Surrogate-model predictions

Crystal & Theory & Remark & Ideal work of separation (W$_{sep}$) [J/m2] \\
\hline
Bi$_{2}$SiO$_{5}$ (110) with a KHgF$_{3}$ (110) overlayer & ML-predicted r2SCAN+rVV10 & - & 0.6 \\
Pd$_{3}$Sn (110) with a NiAl (110) overlayer & ML-predicted r2SCAN+rVV10 & - & 3.5 \\
Ru (0001) with a NiMnSb (111) overlayer & ML-predicted r2SCAN+rVV10 & - & 4 \\
TiO$_{2}$ (101) [I4$_{1}$/amd] with an InSe (0001) [P6$_{3}$/mmc] overlayer & ML-predicted r2SCAN+rVV10 & - & 0.3 \\
P-3m1 Sb2Te(0001) on R-3c Fe2O3(0001) & ML-predicted r2SCAN+rVV10 & this method failed a lab check: work of separation & 0.7 \\
Nb$_{3}$Sn (111) with a Ga (001) overlayer & ML-predicted r2SCAN+rVV10 & - & 3.7 \\
Mg (10$\bar{1}$0) with a TiW (110) [bcc (110)] overlayer & ML-predicted r2SCAN+rVV10 & - & 2.3 \\
FeP$_{2}$ (101) with a tetragonal BaTiO$_{3}$ (100) overlayer & ML-predicted r2SCAN+rVV10 & - & 1.9 \\
LaPd$_{3}$ (100) with a Ta (100) overlayer & ML-predicted r2SCAN+rVV10 & - & 4.7 \\
HfSi$_{2}$ (010) with a Sn (110) overlayer & ML-predicted r2SCAN+rVV10 & - & 2.2 \\
Pbcm PbO(100) on F-43m TaRuSb(110) & ML-predicted r2SCAN+rVV10 & - & 0.8 \\
SnO (001) with a KMgH$_{3}$ (100) overlayer & ML-predicted r2SCAN+rVV10 & - & 0.2 \\
Ti$_{9}$Se$_{2}$ (100) with a ThN (100) overlayer & ML-predicted r2SCAN+rVV10 & - & 2.6 \\
P6/mmm TiB2(10-11) on P6/mmm LaCu2(10-10) & ML-predicted r2SCAN+rVV10 & - & 3.1 \\
LaGa$_{2}$ (10$\bar{1}$2) with a PaIr$_{3}$ (100) overlayer & ML-predicted r2SCAN+rVV10 & - & 3.8 \\
CsCl (100) with a SrSnO$_{3}$ (010) overlayer & ML-predicted r2SCAN+rVV10 & - & 0.7 \\